1. a-Si$_{10}$Ga$_9$S$_{81}$: ML-r2SCAN+D3 (remark: a learned potential made the glass) estimated bandgap energy with band tails omitted 2.05 eV
2. monoclinic CsTl$_3$In$_4$Bi$_6$ [C2/m, monoclinic]: ML-HSE06+D3 estimated E$_{gap}$ 0.00 eV
3. orthorhombic Lu$_2$NiO$_4$ [Pnma, orthorhombic]: ML-r2SCAN+U (remark: without LO-TO splitting) top zone-centre optical mode 690 cm-1
4. Cu with Sc in solid solution (750 K): ML-r²SCAN grain-boundary segregation free energy ΔG$_{seg}$ -0.79 eV
5. Al2SbSe4 [P4/mmm], (110) surface: ML-r2SCAN+rVV10 ionisation energy 5.26 eV
6. monoclinic TaAl$_{16}$Zn$_2$Co$_{18}$W$_3$ [Pm, monoclinic]: ML-r²SCAN ħω_p 2.32 eV
7. orthorhombic Sr$_9$Ca$_2$Si$_{13}$ [I2$_1$2$_1$2$_1$, orthorhombic], migration of the Si vacancy, path: the easiest: ML-r2SCAN on a learned potential's paths migration energy ΔE$_m$ 1.39 eV
8. Y3Ga2Ge3 [Cmcm], (010) surface: ML-r²SCAN surface energy σ 0.87 J/m²
9. cubic HgS (mercury(II) sulfide) [F$\bar{4}$3m, cubic], H interstitial defect (H$_{\mathrm{i}}$): an ML model of the study of a defect (r2SCAN+rVV10, against HSE06's band edges) (remark: further charges may be stable) mid-gap defect formation energy in the most favourable chemical-potential limit 0.43 eV
10. orthorhombic LaGa [Cmcm, orthorhombic], (110) facet: ML-r²SCAN surface energy σ 1.01 J/m²
11. Cu(110)/Li$_3$Sb(100) interface, lattice match 3: ML-r2SCAN+rVV10 with HSE06 band edges (remark: this method failed a lab check) φ$_{Bn}$ 0.68 eV
12. rhombohedral Li$_2$BiCo$_3$O$_8$ [R$\bar{3}$m, rhombohedral]: ML-r2SCAN+U (remark: without LO-TO splitting) top zone-centre optical mode 667 cm-1
13. amorphous Si78Ta22 oxynitride with 51% N: ML-r2SCAN with HSE06's shift (remark: a learned potential made the glass; this method failed a lab check) estimated Tauc gap 3.64 eV
14. two-layer YPS$_4$: ML-r2SCAN+rVV10 (remark: this method failed a lab check) ideal work of separation 0.217 J/m²
15. fcc gold, isolated Cu solute atom: ML-r²SCAN dissolution energy from the elemental solute 0.02 eV
16. junction between In$_{0.375}$Ga$_{0.625}$As$_{0.875}$Sb$_{0.125}$ and Cd$_{0.625}$Zn$_{0.375}$S on Si$_{0.5}$Ge$_{0.5}$(001): ML-HSE06 with spin–orbit coupling (remark: this method failed a lab check) conduction band offset E$_c$(second layer) − E$_c$(first layer) -0.01 eV
17. triclinic Sc$_4$Ge$_2$As$_2$O$_{15}$ [P$\bar{1}$, triclinic]: ML-r2SCAN+U modulus of rigidity 94 GPa
18. triclinic C$_{14}$H$_{12}$O$_4$S$_8$ [P1, triclinic]: ML-r2SCAN+rVV10 formation energy from the elements -0.11 eV per atom
19. orthorhombic SrSeS [Cmcm, orthorhombic]: ML-r2SCAN and r2SCAN+rVV10 static dielectric constant κ 11.4
20. triclinic Pd$_2$GeP$_2$Se [P$\bar{1}$, triclinic], antisite Pd on the Ge sublattice (PdGe): ML-r2SCAN+rVV10 with HSE06 band edges (remark: further charges may be stable) ε(0/+) − E$_v$ 0.23 eV
21. orthorhombic Mg$_3$Pt$_8$Ga$_3$ [Immm, orthorhombic], (123) facet: ML-r2SCAN+rVV10 work function 4.76 eV
22. trigonal La$_6$MgSn$_2$Se$_{14}$ [P3, trigonal]: ML-r2SCAN+rVV10 effective mass of holes 1.05 m_e
23. Cu4TeSe2S [I-4]: ML-HSE estimated E$_{gap}$ 0.00 eV
24. monoclinic Hf$_4$O$_5$H$_6$ [P2$_1$/m, monoclinic]: ML-r²SCAN modulus of rigidity 102 GPa
25. TaMoN/GaN(000$\bar{1}$) stack: ML-r2SCAN with HSE06 band edges (remark: this method failed a lab check) φ$_{Bn}$ 0.97 eV
26. tetragonal Ce$_2$Zr$_6$PN [P4/mmm, tetragonal]: ML-r²SCAN estimated E$_{gap}$ 0.00 eV
27. tetragonal AcAgBi$_2$ [P4/nmm, tetragonal]: ML-r2SCAN+rVV10 ħω_p 4.34 eV
28. Ag(001) on MgWO4(−111) (wolframite structure): ML-r2SCAN+rVV10 (remark: this method failed a lab check) work of separation W$_{sep}$ 0.59 J/m²
29. cubic Gd$_3$Ag$_6$Al$_2$ [Im$\bar{3}$m, cubic], (321) facet: ML-r²SCAN surface energy σ 1.20 J/m²
30. 1L-BiOI/VN(100) interface: ML-r2SCAN+rVV10 energy per unit area to separate the interface into unrelaxed slabs 0.39 J/m²
31. tetragonal Cd$_2$SnSe$_4$ [I$\bar{4}$2m, tetragonal], (100) facet: ML-r²SCAN surface energy σ 0.33 J/m²
32. R-3m HgIn(11-20) on P-62m Pd2Si(10-10): ML-r2SCAN+rVV10 (remark: this method failed a lab check) work of separation W$_{sep}$ 2.05 J/m²